Q: What does ML-r2SCAN+rVV10 with HSE06 band edges give for a Cu3Sn(021)/MgSe2(100) stack (remark: this method failed a lab check)?
A: The electron injection barrier is 1.57 eV.

Q: What does ML-r2SCAN+rVV10 give for W(110) on ZrSiO4(100) (zircon structure) (remark: this method failed a lab check)?
A: The interfacial cleavage energy is 1.37 J/m².

Task: estimate the ML-r2SCAN+rVV10 result for LaYLuC3N6 (No. 2).
Answer: rigidity modulus 32.6 GPa

Task: estimate the ML model of a learned potential result for a-Si0.81Ta0.19O1.58N0.35.
Answer: mass density (ρ) 3.40 g cm⁻³

Task: estimate the ML-r²SCAN result for Ti5Al4Si (No. 83).
Answer: estimated bandgap 0.00 eV

Task: estimate the ML model of the study of adsorption in HSE06 (starting from r2SCAN's structures) result for the (103) surface of YCoSi2Ni2Ru2C2 (I-4).
Answer: ΔE_H* (HSE06) -0.84 eV

Task: estimate the ML-r²SCAN result for the Ca5Si3/SiGe(001) interface.
Answer: interfacial energy γ 0.10 J/m²

Q: What does ML-r2SCAN+rVV10 give for amorphous Se78Sn14Zn8 oxide (remark: a learned potential made the glass)?
A: The energy of formation ΔEf is -1.21 eV/atom.

Task: estimate the ML-r2SCAN+U result for Mg and Ge on each other's sites in MgGe2O4 (I41/amd) (charge: 0).
Answer: formation energy of a close antisite pair 0.69 eV

Q: What does ML-r²SCAN give for the AlZr2C2 (131) surface (No. 12)?
A: The surface energy σ is 1.63 J/m².

Task: estimate the ML-r²SCAN result for Ta15MgC8 (No. 156).
Answer: formation energy from the elements -0.56 eV/atom

Q: What does ML-r²SCAN give for NaAl5O7(OLi)2 (No. 25)?
A: The hole effective mass mp* is 3.4 m_e.

Task: estimate the ML-r2SCAN+rVV10 result for Eu2I3F (No. 156).
Answer: effective mass of electrons 0.64 m_e

Task: estimate the ML-r2SCANh result for CuMg2GaTe4 (No. 121).
Answer: clamped-ion dielectric permittivity ε(∞) 6.83

Task: estimate the ML-r²SCAN result for a ReZr gate on a-SiO2 (remark: a learned potential made the glass; this method failed a lab check).
Answer: effective work function 3.60 eV

Task: estimate the ML-r2SCAN with HSE06 band edges result for the YS/InGaAs2(001) interface (remark: this method failed a lab check).
Answer: electron injection barrier -0.05 eV

Task: estimate the ML-r2SCAN+rVV10 with HSE06 band edges result for Al3Sc(111) on LaGaO3(100).
Answer: electron injection barrier 1.50 eV

Task: estimate the ML-r2SCAN+rVV10 with HSE06 band edges result for Zn(0001) on HfO2(210) (polar orthorhombic hafnia structure).
Answer: electron injection barrier 2.35 eV

Task: estimate the ML-r2SCAN on a learned potential's paths result for Pt migration by the vacancy mechanism in MnPt7 (Fm-3m) (path: the easiest).
Answer: activation barrier for hopping 1.45 eV

Task: estimate the ML-HSE06 result for Ag3VO4 (No. 161).
Answer: clamped-ion dielectric permittivity ε(∞) 4.61

Q: What does ML-r2SCAN with HSE06 band edges give for N_{Mg} in MgScZrN3 (No. 160) (remark: further charges may be stable)?
A: The acceptor ionization energy (0/−) is 1.15 eV.

Task: estimate the ML-r²SCAN result for the Ga2Ti2O7 (211) surface (No. 227).
Answer: ionization potential (IP) 7.20 eV

Task: estimate the ML-HSE06+SOC result for the In0.625Al0.375As0.625Sb0.375/In0.375Al0.625As0.5Sb0.5 heterojunction grown on InAs(001) (remark: this method failed a lab check).
Answer: VBO (In0.625Al0.375As0.625Sb0.375 relative to In0.375Al0.625As0.5Sb0.5) 0.07 eV

Q: What does ML-r²SCAN give for BMg2ScO6 (No. 146) (remark: without LO-TO splitting)?
A: The highest Γ-point phonon frequency is 1108 cm^-1.

Task: estimate the ML-PBEsol result for Ru3Ni (No. 62).
Answer: electrical resistivity at 300 K 32.1 μΩ cm

Task: estimate the ML-r²SCAN result for Zr2Mn4Al5N5 (No. 42).
Answer: rigidity modulus 96 GPa

Q: What does ML-r²SCAN give for LaY3S6 (No. 11)?
A: The average lattice thermal conductivity κL at 300 K without isotope scattering (Boltzmann transport equation, r2SCAN) is 3.5 W m⁻¹ K⁻¹.

Q: What does ML-r2SCAN+rVV10 give for amorphous Ta74C26 oxide (remark: a learned potential made the glass)?
A: The mass density (ρ) is 6.45 g cm⁻³.

Task: estimate the ML-r2SCAN+U+rVV10 result for Co9Ti3Hf16B2O50 (No. 2).
Answer: estimated bandgap 2.06 eV

Task: estimate the ML-r2SCAN+rVV10 result for the (011) surface of HgZn3Se2S2 (C2) (from the bulk band edges).
Answer: ionization potential (IP) 5.99 eV

Task: estimate the ML-r²SCAN result for Sr3Mg4Ga4 (No. 71).
Answer: estimated bandgap 0.00 eV

Task: estimate the ML-HSE06 result for Y16Hf15GeO56 (No. 166).
Answer: clamped-ion dielectric permittivity ε(∞) 4.01